# Neural-network predictions for known or invented materials (not first-principles results)

We ran ML-HSE06 on the (001) facet of tetragonal MnCd2O4 (I41/acd) (from the bulk band edges) and found that its E_vac − E_VBM is 6.30 eV.
When the (311) facet of cubic MnBaF6 (Fm-3m) (from the bulk band edges) is calculated with ML-r2SCAN+U, the E_vac − E_VBM is 9.04 eV.
When the (011) facet of monoclinic LiNaSiO3 (P2/c) (from the bulk band edges) is calculated with ML-HSE06, the E_vac − E_VBM is 6.53 eV.
We ran ML-HSE06 on the (100) facet of orthorhombic Lu2Te3 (lutetium(III) telluride) (Pnma) (from the bulk band edges) and found that its E_vac − E_VBM is 5.44 eV.
When the (01-12) facet of rhombohedral YOF (yttrium oxyfluoride) (R-3m) (from the bulk band edges) is calculated with ML-HSE06, the E_vac − E_VBM is 7.72 eV.
When the (010) facet of monoclinic IrAlO4 (P21/c) (from the bulk band edges) is calculated with ML-r²SCAN, the E_vac − E_VBM is 6.74 eV.
When the (010) facet of orthorhombic Ba2GeO4 (barium orthogermanate) (Pnma) (from the bulk band edges) is calculated with ML-HSE06, the E_vac − E_VBM is 6.74 eV.
We ran ML-HSE06 on the (001) facet of monoclinic MgCs2S3 (P21/c) (from the bulk band edges) and found that its E_vac − E_VBM is 4.19 eV.